Hg4MgBr10 [R-3m] by ML-r2SCAN+rVV10 => modulus of elasticity in shear 7.8 GPa
BaCa5O6 [P21] by ML-r2SCAN => electron effective mass 0.72 m_0
Si23.3Mg15.9Sc3.9O34.1N22.8 glass by ML-r2SCAN (remark: a learned potential made the glass) => predicted band gap including tail states 3.13 eV
Ti5V5Ga3Pd2 [C2/m] by ML-r2SCAN => plasma energy 1.64 eV